Crystal & Space group & Theory & Remark & Result \\
\hline
GaSb(100)/Pr(0001) & - & ML-r²SCAN+rVV10 & this method failed a lab check & work of separation 2.39 J/m² \\
Sr(BH$_{4}$)$_{2}$ & P$\bar{4}$n2 & ML-hybrid DFT (HSE06) & - & predicted band gap 6.98 eV \\
crystalline Pd3Ir on amorphous HfO2 with 7 O/nm² between them & - & ML-DFT (r2SCAN) & a learned potential made the glass; this method failed a lab check & effective work function 6.24 eV \\
Ni$_{4}$InO$_{2}$ & Cmcm & ML-DFT (r2SCAN) & - & plasma energy in r2SCAN 2.60 eV \\